Estimates, from a fitted model

# ML-estimated band gap [eV]; ML-estimated total thermal conductivity [W/m·K]; ML-estimated bulk modulus [GPa]
Mo0.69W0.31S1.3Se0.7 is 1.8, 33.0, 53
ClO6PdSe2Sm is 2.4, 2.09, 36.3
In2Se2.85La0.15 is 1.4, 0.75, 42.2
SiSb0.92N0.08 is 1.1, 5.6, 35.9
CsNaZrS3 is 2.4, 0.87, 28.2
N3Na18O7P is 2.1, 2.40, 40.7
Zr0.01P0.99RuS is 1.2, 18.2, 169
WN66 (tungsten nitride) is 6.0, 1.74, 3.08
In2AgSe3Cl is 1.7, 0.62, 28.8
P2_1/c CsO8PrTe2 is 3.0, 2.00, 67
BaGe2Li2S6 is 3.3, 1.09, 33.2
KIn5S8 (potassium indium sulfide) is 2.2, 1.66, 49.1
Pt0.05Mo0.95O3 (platinum molybdenum oxide) is 2.4, 4.74, 45.9
Rh2S2.82O0.18 is 0.75, 6.8, 146
I11Rb3Te2Tl3 is 1.6, 0.293, 11.6
Sr2.99Ba0.01Sc2Mn2S2O5 is 1.9, 2.45, 96